Formula	Theory	Remark	Modulus of elasticity [GPa]
amorphous Fe62La38	ML-r2SCAN	a learned potential made the glass; the modulus is about 15% above a fully relaxed glass's	45.3
glassy Ga17.8Ge13.1Hf5.4O63.7	ML-r2SCAN+rVV10	a learned potential made the glass	99